Output of a DFT surrogate for known or invented materials

Calculations on Bi2 Rb3 S6 Sc1 (space group C2/m, no. 12) with ML-r²SCAN+rVV10 shifted to the HSE06 gap yield a predicted excess of the optical onset over the energy gap of 0.484 eV.